Surrogate-model predictions for real and hypothetical materials.

compound	space group	case	theory	remark	result
rhombohedral Ce3C2N(0001) surface	R3m, no. 160	-	ML-r2SCAN meta-GGA	-	vacuum work function 3.3 eV
tetragonal ZrSiGa	P4/nmm, no. 129	-	ML-r2SCAN meta-GGA	-	predicted band-gap energy 0.0 eV
hexagonal zirconium bromide (ZrBr2)	P63/mmc, no. 194	temperature: 300	ML-r2SCAN+rVV10	-	lattice contribution to the thermal conductivity at room temperature (directional average, single isotope per element, r2SCAN + BTE) 17 W/mK
RbGdPdO3	C2/m	(31-1) surface	ML-r2SCAN meta-GGA	-	γ_surf 0.8 J m-2
a-SiO2 covered by Cd3Y	-	-	ML-r2SCAN meta-GGA	a learned potential made the glass; this method failed a lab check	effective metal work function 3.6 eV
cubic Sn3B2O	P4132, no. 213	one boron and one tin atom with their lattice sites swapped, charge: 0	ML-r2SCAN meta-GGA	-	ΔE for site exchange of a nearby atom pair 3.0 eV
SnCu2O3	C2/c	-	ML-r2SCAN+U	-	predicted band-gap energy 0.5 eV
amorphous 60.2B2O3-16.8Y2O3-23ZrO2 (mol%)	-	-	ML-r2SCAN+rVV10	a learned potential made the glass	tensile modulus 75 GPa
In0.0625Al0.5625Ga0.375Sb/CdS1−xSex (x = 0.5) heterojunction on a (001) InAs0.8125P0.1875 substrate	-	-	ML-HSE06+SOC	this method failed a lab check	conduction band lineup (CdS0.5Se0.5 measured from In0.0625Al0.5625Ga0.375Sb) -1.1 eV
amorphous Si51Y28Ta21 oxynitride with 59% N	-	-	ML-r2SCAN+rVV10	a learned potential made the glass	formation energy per atom (E_form) -2.1 eV/atom
amorphous 62SiO2-29ZrO2-9HfO2 (mol%)	-	-	ML-r2SCAN meta-GGA	a learned potential made the glass	static dielectric constant 8
tetragonal francium cadmium arsenide (FrCdAs)	P4/nmm, no. 129	-	ML-r2SCAN+rVV10	-	predicted band-gap energy 0.3 eV
orthorhombic La2Co4Ir7RhO4	Amm2, no. 38	-	ML-r2SCAN meta-GGA	-	bare plasma frequency ωpl 2.4 eV
orthorhombic hafnium titanium tin oxide (Hf2Ti3Sn3O16)	Cmmm, no. 65	-	ML-r2SCAN meta-GGA	-	electron effective mass m* 1.4 m₀
tetragonal Tc3AsN	P-421m, no. 113	neutral N vacancy, N-rich growth conditions	ML-r2SCAN meta-GGA	-	ΔEf 0.9 eV
amorphous 47.6SnO2-35.7ZnO-8.1In2O3-8.6HfO2 (mol%)	-	-	ML-r2SCAN meta-GGA	a learned potential made the glass	static dielectric constant 15